# Approximate values from a learned model for known or invented materials (not calculations)

Task: estimate the ML-r2SCAN+rVV10 result for bilayer CuTe2Cl (remark: this method failed a lab check).
Answer: reversible work of separation per unit interface area 0.329 J/m^2

Q: What does an ML model of the study of a defect (r2SCAN+rVV10, against HSE06's band edges) give for Zr_{Nb} in NbSe2Br2 (space group No. 2) (remark: further charges may be stable)?
A: The defect formation energy for a midgap Fermi level, minimized over the allowed atomic chemical potentials is 0.50 eV.

Q: What does ML-r2SCAN with HSE06 band edges give for PdSn3 on c-BN(110) (remark: this method failed a lab check)?
A: The barrier height ΦBn is 2.24 eV.

Q: What does ML-r²SCAN give for Ti5PtZn4 (space group P4/mmm)?
A: The shear modulus is 57 GPa.

Task: estimate the ML-r2SCAN+rVV10 result for SrZrBr6 (space group No. 12).
Answer: mh* 1.79 mₑ

Q: What does ML-r2SCAN+rVV10 give for AgInAl4Te8 (space group C2) (remark: without LO-TO splitting)?
A: The maximum zone-center phonon frequency (no LO-TO splitting) is 343 1/cm.

Q: What does ML-HSE give for Ni2CdO3 (space group No. 164)?
A: The E_form is -1.21 eV per atom.

Task: estimate the ML-r2SCAN+rVV10 result for a-In-Te-S-Se (25 at.% Te, 22 at.% S and 8 at.% Se, balance In) (remark: a learned potential made the glass).
Answer: density 5.41 g/cm³